| formula | symmetry | theory | single-crystal elastic constant C12 [GPa] |
|---|---|---|---|
| In5Zr | P4/mmm | ML-r2SCAN | 45 |
| chromium diarsenide | No. 58 | ML-r2SCAN | 43 |
| β-CeZnPO | - | ML-r2SCAN | 60 |
| La₂Ga₆As₃ | No. 189 | ML-r2SCAN | 50 |